PbBaAs2O7 (space group Pnma, No. 62), (101) facet, from the bulk band edges by ML-DFT-HSE06 => VBM depth below vacuum 6.9 eV
FrSbClF3 (space group I-42m, No. 121), (110) facet, from the bulk band edges by ML-DFT-HSE06 => VBM depth below vacuum 6.6 eV
alpha-Al4SiC4, (10-10) facet, from the bulk band edges by ML-DFT-r2SCAN => VBM depth below vacuum 4.5 eV
In2SiO4F2 (space group Pnma, No. 62), (100) facet, from the bulk band edges by ML-DFT-HSE06 => VBM depth below vacuum 9.4 eV
BiCaSbO5 (space group Cm, No. 8), (33-1) facet, from the bulk band edges by ML-DFT-r2SCAN => VBM depth below vacuum 6.4 eV
cobalt orthoborate (space group P-1, No. 2), (001) facet, from the bulk band edges by ML-r2SCAN+U => VBM depth below vacuum 5.8 eV
strontium orthoarsenate (space group R-3m, No. 166), (01-12) facet, from the bulk band edges by ML-DFT-HSE06 => VBM depth below vacuum 7.6 eV
barium ruthenate (space group P-1, No. 2), (100) facet, from the bulk band edges by ML-DFT-HSE06 => VBM depth below vacuum 4.4 eV
C7H2Ag2O6 (space group Pn-3), (100) surface, from the bulk band edges by ML-r2SCAN+rVV10 => VBM depth below vacuum 6.0 eV
zinc zirconium hafnium oxide (ZnZrHfO5) (space group C2/c, No. 15), (100) facet, from the bulk band edges by ML-DFT-r2SCAN => VBM depth below vacuum 6.8 eV
Sr2SiMoO6 (space group Cm, No. 8), (20-1) facet, from the bulk band edges by ML-r2SCAN+U => VBM depth below vacuum 3.9 eV
CdS (space group Fm-3m), (311) surface, from the bulk band edges by ML-DFT-r2SCAN => VBM depth below vacuum 5.9 eV
ordered CsRb0.5K0.5TeO3 (space group P-3m1, No. 164), (10-12) facet, from the bulk band edges by ML-DFT-r2SCAN => VBM depth below vacuum 5.2 eV
Ga4Mo2O6Te2·3H2O (space group C2/c, No. 15), (110) facet, from the bulk band edges by ML-DFT-r2SCAN => VBM depth below vacuum 4.8 eV
sodium neodymium selenide (NaNdSe2) (space group R-3m, No. 166), (10-17) facet, from the bulk band edges by ML-r2SCAN+rVV10 (remark: 4f levels left out) => VBM depth below vacuum 5.2 eV
strontium copper oxide (SrCu2O4) (space group Pmna, No. 53), (010) facet, from the bulk band edges by ML-DFT-r2SCAN => VBM depth below vacuum 7.0 eV
ordered ZnSb0.5As1.5 (space group Cmc21, No. 36), (100) facet, from the bulk band edges by ML-DFT-HSE06 => VBM depth below vacuum 5.1 eV
potassium silver zinc chloride (KAgZn2Cl6) (space group C2/c, No. 15), (10-2) facet, from the bulk band edges by ML-DFT-HSE06 => VBM depth below vacuum 7.4 eV
ordered Hg0.5Mg0.5Te (space group P3m1, No. 156), (11-20) facet, from the bulk band edges by ML-DFT-HSE06 => VBM depth below vacuum 5.6 eV
In2LiK5NHS5 (space group P-1, No. 2), (021) facet, from the bulk band edges by ML-DFT-r2SCAN => VBM depth below vacuum 4.2 eV
Cu2BeSnS4 (space group I-42m), (001) surface, from the bulk band edges by ML-DFT-r2SCAN => VBM depth below vacuum 4.7 eV
Ca4ZnSe5 (space group Immm), (105) surface, from the bulk band edges by ML-DFT-r2SCAN => VBM depth below vacuum 4.9 eV
BaGeO3 (space group P212121), (100) surface, from the bulk band edges by ML-DFT-HSE06 => VBM depth below vacuum 7.1 eV
yttrium copper oxide (YCuO2) (space group P63/mmc, No. 194), (10-10) facet, from the bulk band edges by ML-DFT-r2SCAN => VBM depth below vacuum 5.0 eV